Predictions of a model fitted to DFT for possibly hypothetical materials (not first-principles results).

[ML-r2SCAN+rVV10] Y4CoGa3W4O24 [No. 1]: energy separation between the two lowest conduction bands = 0.18 eV
[ML-r2SCAN] Y4Mg2GaRb [R-3m]: root-mean-square Fermi velocity = 2.54 ×10⁵ m/s